Neural-network predictions.

Crystal	Symmetry	System	Method	Remark	Result
Ra$_6$Sr$_7$H$_{26}$	C2/m, no. 12	-	ML-r2SCAN meta-GGA	-	effective mass of a hole (m*$_h$) 1.61 m_0
a-ZrSiLaO$_x$ (Zr:Si:La = 47:38:15)	-	-	ML-r2SCAN meta-GGA	a learned potential made the glass	dielectric constant κ (static) 14.7
Sr$_6$P$_3$As	R$\bar{3}$, no. 148	-	ML-r2SCAN+rVV10	-	shear modulus 11.4 GPa
Zr$_2$InRh$_{16}$S$_{10}$	Pmmm, no. 47	S diffusion via vacancies, path: the easiest	ML-r2SCAN on a learned potential's paths	-	migration energy 1.96 eV
a-SrSiTaYO$_x$ (Sr:Si:Ta:Y = 60:26:11:3)	-	-	an ML model of a learned potential	-	density ρ 4.52 g cm⁻³
I-42m V3S(101) on P-3m1 Cs2PtC2(11-20)	-	-	ML-r2SCAN+rVV10	this method failed a lab check	work of separation per unit area 1.18 J m-2
germanium–Al$_{0.4375}$Ga$_{0.5625}$As$_{0.5625}$P$_{0.4375}$ heterointerface, (110) orientation, at the in-plane lattice constant of Ge	-	-	ML-HSE06 + SOC	this method failed a lab check	valence band offset E$_v$(Ge) − E$_v$(Al$_{0.4375}$Ga$_{0.5625}$As$_{0.5625}$P$_{0.4375}$) 1.03 eV
Al$_2$SnO$_5$	C2/c, no. 15	calculated at 300 K	ML-r2SCAN meta-GGA	-	κ$_{lat}$ without phonon-isotope scattering 12.3 W/(m·K)
Sb in Ag at 500 K	-	-	ML-r2SCAN meta-GGA	-	free energy of grain boundary segregation -0.18 eV
R$\bar{3}$m RbLuSe$_2$(0001)/6H silicon carbide (0001)B	-	-	ML-r2SCAN+rVV10 with HSE06 band edges	-	valence band offset E$_v$(RbLuSe$_2$) − E$_v$(SiC) 1.34 eV
BaSe2O5	C2/c	-	ML-r2SCAN+rVV10	-	estimated band gap 3.70 eV
Hf3SnBr8	P63mc	-	ML-r2SCAN+U	-	shear modulus 8.7 GPa
GeSi$_3$	I$\bar{4}$2d, no. 122	Zn atom occupying a Ge lattice site	an ML model of the study of a defect (r2SCAN, against HSE06's band edges)	further charges may be stable	mid-gap defect formation energy in the most favourable chemical-potential limit 1.50 eV
tantalum trialuminide/silicon(111) Schottky contact, with interfacial Li	-	-	ML-r2SCAN with HSE06 band edges	this method failed a lab check	electron injection barrier 0.43 eV
Ba$_4$Sn$_4$Se$_3$S$_9$	Cm, no. 8	(110)-oriented surface, from the bulk band edges	ML-HSE06 hybrid DFT	-	valence band maximum below the vacuum level 6.12 eV
Mg	Fm$\bar{3}$m, no. 225	Ru in dilute solid solution	ML-r2SCAN meta-GGA	-	dissolution energy from the elemental solute 0.08 eV
Y$_2$HfZr$_4$ScAs$_8$	R$\bar{3}$m, no. 166	-	ML-r2SCAN meta-GGA	-	shear modulus 67 GPa
GaAs0.1875Sb0.8125/In0.1875Al0.8125As0.625Sb0.375 on In0.75Ga0.25As(110)	-	-	ML-HSE06 + SOC	this method failed a lab check	conduction band offset E$_c$(In$_{0.1875}$Al$_{0.8125}$As$_{0.625}$Sb$_{0.375}$) − E$_c$(GaAs$_{0.1875}$Sb$_{0.8125}$) 0.31 eV
PdPt$_2$In$_{12}$Au$_{21}$	P$\bar{3}$m1, no. 164	(01$\bar{1}$2)-oriented surface	ML-RPBE	-	E$_{ads}$ of CO (RPBE) -0.85 eV
Pnnm ruthenium diantimonide (101)/I$\bar{4}$3m lithium orthoniobate (110)	-	-	ML-r2SCAN+rVV10 with HSE06 band edges	-	valence band offset E$_v$(RuSb$_2$) − E$_v$(Li$_3$NbO$_4$) 3.71 eV
amorphous GaScO3 on GaN	-	-	ML-r2SCAN with hybrid band edges	a learned potential made the glass; this method failed a lab check	electron tunneling barrier 1.18 eV
P2$_1$/c lanthanum oxyorthosilicate (10$\bar{1}$)/Pca2$_1$ zirconia(110), fit 2	-	-	ML-r2SCAN+rVV10 with HSE06 band edges	-	valence band offset E$_v$(La$_2$SiO$_5$) − E$_v$(ZrO$_2$) -0.02 eV
Sr$_3$Nb$_2$O$_8$	C2/c, no. 15	(001)-oriented surface, from the bulk band edges	ML-HSE06 hybrid DFT	-	valence band maximum below the vacuum level 6.72 eV
YMgIn$_2$	I$\bar{4}$2m, no. 121	(001)-oriented surface	ML-DFT-LDA	-	WF 3.94 eV
YRh/silicon(111) Schottky contact, with interfacial As	-	-	ML-r2SCAN meta-GGA	-	energy per unit interface area -0.52 J m-2
Zn2TiAs2S	I-4m2	temperature: 300	ML-r2SCAN meta-GGA	-	average lattice thermal conductivity κ$_L$ at 300 K without isotope scattering (Boltzmann transport equation, r2SCAN) 10.7 W/(m·K)
CaY10MgAs4P6	Fmm2	-	ML-r2SCAN meta-GGA	-	estimated band gap 0.00 eV
Ba$_7$Sr$_9$Mg$_3$Pt$_2$	P2, no. 3	-	ML-r2SCAN meta-GGA	-	plasma energy ħω_p 1.31 eV
MoRhNiAu	P4mm, no. 99	-	ML-r2SCAN meta-GGA	-	bulk modulus B 218 GPa
HfRh$_2$Pd	P4/mmm, no. 123	(110)-oriented surface	ML-r2SCAN meta-GGA	-	surface energy per unit area 2.38 J m-2
NaMg2Zr5Ni4	P-3m1	-	ML-r2SCAN meta-GGA	-	formation energy from the elements -0.22 eV/atom
amorphous Hf37Zr28Y19Si16 oxide	-	-	ML-r2SCAN with HSE06's shift	a learned potential made the glass; this method failed a lab check	estimated band gap energy by the Tauc method 5.43 eV